Properties predicted by machine learning for possibly hypothetical materials (not simulated directly).

ML-DFT-r2SCAN gives Zr₀.₃₈In₀.₂₃Sn₀.₂Mg₀.₁₉O₁.₇ glass (remark: a learned potential made the glass) a static dielectric constant of 17.5. ML-DFT-r2SCAN predicts that amorphous Si68H32 at 2.291 g/cm³ (remark: a learned potential made the glass) has a static dielectric constant of 14.3.